Predictions of a model fitted to DFT for known or invented materials (not calculations).

Sr2Pd4Si3V (P4/mbm, #127); ML-DFT (r2SCAN); modulus of elasticity: 115 GPa
La12GeSi5 (C2/c, #15); ML-DFT (r2SCAN); spectral reflectance R(λ) at 550 nm: 54.5 %